Machine-learning estimates for real and hypothetical materials

1. amorphous (SiO$_{2}$)$_{0.621}$(Y$_{2}$O$_{3}$)$_{0.149}$(SrO)$_{0.23}$: ML-r2SCAN (remark: a learned potential made the glass) energy of formation (E$_{form}$) -3.3 eV/atom